# Estimates from a network trained on simulations (not first-principles results)

We ran ML-r2SCAN+rVV10 with HSE06 band edges on Pnnm OsP2(010) on I-42d ZnGeAs2(100) and found that its valence offset (film less substrate) is -0.85 eV.
We ran ML-r2SCAN+rVV10 with HSE06 band edges on an orthorhombic Bi₂SiO₅(100)/tetragonal SnO₂(100) stack, coincidence cell 2 and found that its valence offset (film less substrate) is 0.50 eV.
We ran ML-r2SCAN+rVV10 with HSE06 band edges on Fm-3m NaBr(100) on Cmcm DyCl3(010) (remark: 4f levels left out) and found that its valence offset (film less substrate) is 1.62 eV.
When a zircon-type ZrSiO₄(110)/rhombohedral GeTe(11-20) stack, coincidence cell 2 is calculated with ML-r2SCAN+rVV10 with HSE06 band edges, the valence offset (film less substrate) is -4.70 eV.
When a monoclinic As₂Te₃(001)/antifluorite Na₂O(111) stack, coincidence cell 3 is calculated with ML-r2SCAN+rVV10 with HSE06 band edges, the valence offset (film less substrate) is 0.54 eV.
When R-3m YOF(0001) on I-4 Cu2ZnSnS4(100) is calculated with ML-r2SCAN+rVV10 with HSE06 band edges, the valence offset (film less substrate) is -1.33 eV.
We ran ML-r2SCAN+rVV10 with HSE06 band edges on a cubic SrTiO₃(110)/tetragonal Cu₂CdSiTe₄(001) stack and found that its valence offset (film less substrate) is -2.71 eV.
We ran ML-r2SCAN+rVV10 with HSE06 band edges on a fluorite CaF₂(110)/tetragonal ZnGeAs₂(101) stack, coincidence cell 2 and found that its valence offset (film less substrate) is -5.08 eV.